These calculated values have been blurred a little, so none is exact.

Approximate HSE06 puts the 3D migration barrier for diffusion of the B(Si)-V(Si) complex in 3C-carborundum (neutral charge state, unpaired electrons: 1) at 7.52 eV.
Based on approximate r2SCAN, the barrier to migration in the [0 0 1] direction for interstitial Cu diffusion in orthorhombic disilicon dinitride oxide (1+ charge state) is estimated at about 0.20 eV.
The approximate HSE06 value of the bulk-to-interface segregation energy ΔE_seg (GaAs bulk reference) for interstitial Cu at the GaAs/Ge(001) interface (1.55 x 10^14 cm^-2) (remark: another sort of site lies lower) is about -0.3 eV.
Note that the approximate HSE06 + spin-orbit coupling ΔEv (In0.9375Ga0.0625As0.9375Sb0.0625 relative to Al0.4375Ga0.5625Sb) for the junction between In0.9375Ga0.0625As0.9375Sb0.0625 and AlGaSb (Al fraction 0.4375), pseudomorphic on Al0.4375Ga0.5625Sb(001) is -0.24 eV.
We consider a Mg atom occupying a Ga lattice site paired with a Mg atom occupying a Ga lattice site in β-gallium sesquioxide, for which the approximate r2SCAN association energy ((Mg(Ga)–Mg(Ga))^2- from Mg(Ga)^- + Mg(Ga)^-, positive = bound) is about -0.75 eV.
The minimum energy found with respect to the nearest pair for charge -2 and defect–defect distance 5.87 Å that approximate r2SCAN assigns to a Be atom occupying a Ga lattice site paired with a Be atom occupying a Ga lattice site in CuAu-type InGaAs2 (ordered mixed crystal) (remark: Be_Ga–Be_Ga(-2) can rearrange into a lower defect) is about -0.24 eV.
Checked the approximate HSE06 association energy (neutral defects, positive = bound) for an O atom occupying a C lattice site paired with a Be atom occupying a Si lattice site in 4H-carborundum and got 6.47 eV.
For a system consisting of the Al0.25Ga0.75As/GaAs(001) heterostructure with an interfacial As atom replaced by O (1.56 x 10^14 cm^-2), the approximate r2SCAN energy with respect to the principal interfacial site when replacing As in the eighth atomic plane of GaAs is 0.50 eV.
